Approximate values from a learned model (not first-principles results):

According to ML-r2SCAN+rVV10 with HSE06 band edges, interstitial Ge in GeSiSe3 (P21/c) (in the growth that favours it most) (remark: further charges may be stable) has a defect formation energy at mid-gap of 1.7 eV. At the ML-DFT (r2SCAN) level, ZrSnO3 (R3m, #160) shows a r2SCAN-calculated ε_inf of 5.4. At the ML-DFT (r2SCAN) level, LaAlSiP2O10 (P31m, #157) shows an electron band mass of 10 m_0. At the ML-DFT (r2SCAN) level, the interface between V3Si and Ga2AsSb(001) shows an interface energy of 1.0 J/m². According to ML-r2SCAN+rVV10 with HSE06 band edges, an orthorhombic AlInN2(110) [wurtzite (10-10)]/hexagonal WSe2(0001) stack has a VBO (film relative to the substrate) of -0.6 eV. At the ML-HSE06 with spin–orbit coupling level, In0.375Ga0.625As0.6875Sb0.3125/Zn0.3125Cd0.6875S on Zn0.875Cd0.125Se(001) (remark: this method failed a lab check) shows a CBO (second layer relative to the first layer) of -0.1 eV. At the ML-DFT (r2SCAN) level, LuAl2BC3 (P63/mcm) shows an elastic shear modulus of 99 GPa. At the ML-HSE06, on the structure from r2SCAN+U level, YMgAuO3 (Cm, #8) shows an electronic dielectric constant of 4.3. At the ML-DFT (r2SCAN) level, MgSn(AsO4)2 (C2/m, #12) shows an electronic dielectric constant of 3.3. According to ML-r2SCAN+U, Cs2MnGeO4 (Pc, #7) (remark: without LO-TO splitting) has a highest optical phonon frequency at Γ of 785 cm^-1. According to ML-DFT (r2SCAN), largely disordered AlIr in contact with ZrO2 (remark: a learned potential made the glass; this method failed a lab check) has an effective gate work function φ_m,eff of 4.1 eV. According to ML-DFT (r2SCAN), Sc5Pd3RuAu (P3m1, #156) has a predicted band gap E_g of 0.0 eV.